Surrogate-model predictions

a cubic Pt (110)/cubic Na2Te (110) junction was studied in surrogate r2SCAN+rVV10 (remark: this method failed a lab check: work of separation), where its work of separation per unit area equals 1.74 J/m^2.
Within surrogate r2SCAN+rVV10, a monoclinic TaON (100)/tetragonal AgTcO4 (001) junction is found to have a work of separation per unit area of 1.62 J/m^2.
Within surrogate r2SCAN+rVV10, a trigonal La2O3 (0001)/hexagonal Mg3BN3 (10-12) junction is found to have a work of separation per unit area of 1.68 J/m^2.
a cubic BeS (110)/tetragonal Ga2AsP (100) [zincblende (110)] junction was studied in surrogate r2SCAN+rVV10, where its work of separation per unit area equals 0.22 J/m^2.